A fitted model's guesses for possibly hypothetical materials (not calculations):

Within ML-r2SCAN meta-GGA, amorphous Fe68N12Nb20 (remark: a learned potential made the glass; the modulus is about 15% above a fully relaxed glass's) is found to have a Young's modulus of elasticity of 147 GPa.
Within ML-r2SCAN meta-GGA, amorphous Si74Ba26 (remark: a learned potential made the glass; the modulus is about 15% above a fully relaxed glass's) is found to have a Young's modulus of elasticity of 46 GPa.
amorphous Si52La27Ga21 oxide was studied in ML-r2SCAN+rVV10 (remark: a learned potential made the glass), where its Young's modulus of elasticity equals 74 GPa.
Within ML-r2SCAN meta-GGA, amorphous C71Ba23Hf6 (remark: a learned potential made the glass; the modulus is about 15% above a fully relaxed glass's) is found to have a Young's modulus of elasticity of 48 GPa.
Within ML-r2SCAN+rVV10, amorphous La89Pb11 oxide (remark: a learned potential made the glass) is found to have a Young's modulus of elasticity of 69 GPa.
a-Si₆₈N₃₂ (density 2.301 g/cm³) was studied in ML-r2SCAN+rVV10 (remark: a learned potential made the glass), where its Young's modulus of elasticity equals 133 GPa.
amorphous Al92Ba8 oxide was studied in ML-r2SCAN+rVV10 (remark: a learned potential made the glass), where its Young's modulus of elasticity equals 133 GPa.
Within ML-r2SCAN+rVV10, a-TiO₂–Nb₂O₅–Ta₂O₅ (55.1 mol% TiO₂, 23.9 mol% Nb₂O₅, 21 mol% Ta₂O₅) (remark: a learned potential made the glass) is found to have a Young's modulus of elasticity of 91 GPa.
Within ML-r2SCAN+rVV10, amorphous W56Fe33Hf11 oxynitride with 5% N (remark: a learned potential made the glass) is found to have a Young's modulus of elasticity of 53 GPa.
Within ML-r2SCAN meta-GGA, Co₇₂Ta₉P₁₉ metallic glass (at.%) (remark: a learned potential made the glass; the modulus is about 15% above a fully relaxed glass's) is found to have a Young's modulus of elasticity of 173 GPa.
a-C₄₅H₄₀Si₁₅ (density 1.965 g/cm³) was studied in ML-r2SCAN+rVV10 (remark: a learned potential made the glass), where its Young's modulus of elasticity equals 111 GPa.
Within ML-r2SCAN+rVV10, a-Al₀.₅Ba₀.₃₂B₀.₁₈O₀.₆₄N₀.₄₇ (remark: a learned potential made the glass) is found to have a Young's modulus of elasticity of 73 GPa.
a-Ga₂₉Sb₉Te₆₂ (at.%) was studied in ML-r2SCAN+rVV10 (remark: a learned potential made the glass), where its Young's modulus of elasticity equals 26 GPa.
a-B₀.₇Ti₀.₁₆Si₀.₁₄O₀.₆₆N₀.₆₆ was studied in ML-r2SCAN+rVV10 (remark: a learned potential made the glass), where its Young's modulus of elasticity equals 93 GPa.
a-Si₀.₇₂Sc₀.₂₈O₁.₀₃N₀.₅₅ was studied in ML-r2SCAN+rVV10 (remark: a learned potential made the glass), where its Young's modulus of elasticity equals 126 GPa.
a-Ge₇Te₃₇Se₅₆ (at.%) was studied in ML-r2SCAN+rVV10 (remark: a learned potential made the glass), where its Young's modulus of elasticity equals 16 GPa.